Surrogate-model predictions

Task: estimate the surrogate r2SCAN+rVV10 result for the trigonal AgScSe2 (0001)/trigonal Nd2O2S (0001) interface.
Answer: work of separation 1 J/m²

Q: What does surrogate r2SCAN+rVV10 give for the rock-salt ThSe (100)/γ′-Cu3Al (001) interface?
A: The work of separation is 2.1 J/m².

Q: What does surrogate r2SCAN+rVV10 give for the rhombohedral Bi (0001)/orthorhombic CaAg (111) interface?
A: The work of separation is 0.9 J/m².

Task: estimate the surrogate r2SCAN+rVV10 result for the hexagonal Co (0001)/monoclinic Gd3BiO3 (001) interface (remark: this method failed a lab check: work of separation).
Answer: work of separation 1.6 J/m²

Q: What does surrogate r2SCAN+rVV10 give for the L12 ThRh3 (111)/hexagonal NbN (10-10) interface?
A: The work of separation is 2.8 J/m².

Task: estimate the surrogate r2SCAN+rVV10 result for the orthorhombic LaRh (010)/orthorhombic RuAs2 (010) interface (remark: this method failed a lab check: work of separation).
Answer: work of separation 2.1 J/m²

Q: What does surrogate r2SCAN+rVV10 give for Pbcn FeAl3Si2(110) on Fm-3m Ni(111)?
A: The work of separation is 4.1 J/m².

Task: estimate the surrogate r2SCAN+rVV10 result for the rhombohedral NiS (11-20)/perovskite Ti3AlC (100) interface.
Answer: work of separation 3.1 J/m²

Task: estimate the surrogate r2SCAN+rVV10 result for the hexagonal Zr5Al3C (10-10)/tetragonal Cu2ZnGeSe4 (001) interface (remark: this method failed a lab check: work of separation).
Answer: work of separation 2.1 J/m²

Task: estimate the surrogate r2SCAN+rVV10 result for the fcc Ni (110)/orthorhombic KO (110) interface (remark: this method failed a lab check: work of separation).
Answer: work of separation 1.2 J/m²

Task: estimate the surrogate r2SCAN+rVV10 result for a Na (110)/B-terminated TaB2 (0001) (aluminium diboride structure) stack (remark: this method has passed no lab check, and failed one on pairs that react).
Answer: work of separation 1.8 J/m²

Task: estimate the surrogate r2SCAN+rVV10 result for the hexagonal GaN (11-20)/perovskite CaSnO3 (100) interface.
Answer: work of separation 1.8 J/m²

Task: estimate the surrogate r2SCAN+rVV10 result for the A15 Nb3Au (110)/M-LiTa3O8 (110) interface (remark: this method failed a lab check: work of separation).
Answer: work of separation 2.4 J/m²

Q: What does surrogate r2SCAN+rVV10 give for the hexagonal ZnO (0001)B/cubic BAs (111)B interface?
A: The work of separation is 2.2 J/m².

Task: estimate the surrogate r2SCAN+rVV10 result for the CsCl-type TmTl (111)/cubic PdCu3 (110) interface.
Answer: work of separation 3.1 J/m²

Task: estimate the surrogate r2SCAN+rVV10 result for the MAX-phase Ti2GaN (10-10)/rutile RuO2 (100) interface.
Answer: work of separation 2.8 J/m²